Estimates, from a fitted model

H6AuZr3OBrP2 is described by an ML-estimated atomic volume of 16.8 Å³.

Bear in mind that Zr2SiC has an ML-estimated resistivity of 19.8 μΩ cm.

The ML-estimated ε_0 of LuTiPSe6 is of order 15.4.

In RbMnI3 (R3m) the ML-estimated band gap is 2.88 eV at room temperature.

For comparison, Al0.13In0.87As has an ML-estimated room-temperature thermal conductivity of 12 W/(m K).

Short answer: ML-estimated nanoindentation hardness of Mo3C2 (space group Pnma) is 14 GPa.

The ML-estimated band gap of ordered Zn0.5Cd0.5GeAs2 (room temperature) is 0.82 eV.

Right, the ML-estimated band gap of MoS1.26Se0.74 is 1.95 electron volts.

For the model, PdCo0.9Zn0.1O2 gets an ML-estimated workfunction of 6.06 electron volts.

The ML-estimated smallest direct gap of NdSI is roughly 3.16 eV.

Specification: ML-estimated band gap energy of Li2MgCl4, 8.39 eV

For the model, TlH gets an ML-estimated elastic constant C44 of 6.2 GPa.

The ML-estimated photoelectric work function of Ba4P6SN12 lies near 3.7 electronvolts.

Similarly, the ML-estimated band gap of In0.44Ga0.56As is 0.79 eV.

GdGa2Cl9 is characterized by a room-temperature ML-estimated tensile modulus of 21.6 GPa.

Summary
Ba2DyTaO6
ML-estimated band gap: 4.5 electron volts